These calculated values have been blurred a little, so none is exact

According to approximate HSE06, a nearest-neighbor pair of a Ta_Hf substitution and a C_O substitution in monoclinic HfO2 (P21/c) (remark: the host may rearrange around C_O–Ta_Hf(+5); C_O–Ta_Hf(+5) may not be converged) has a position of the +5/+4 level above the VBM of 2.27 eV.
According to approximate HSE06, the 1NN complex of Mg at a site normally held by Si with Be occupying one Si site in 4H-SiC (P63mc) (remark: Be_Si–Mg_Si(-4) may not be converged) has an energy of the -3/-4 transition above the valence band top of 2.41 eV.
According to approximate HSE06, Ge substituting for Zr in monoclinic ZrO2 (P21/c) has a 0/-2 ionization level above the VBM of 3.57 eV.
At the approximate HSE06 level, substitutional Ca on the Al sublattice next to Si replacing an Al atom in α-Al2O3 (R-3c) (remark: some electrons of Ca_Al–Si_Al(-4) may be the host's own; the host may rearrange around Ca_Al–Si_Al(-4)) shows a transition level above valence band (-2/-4) of 8.22 eV.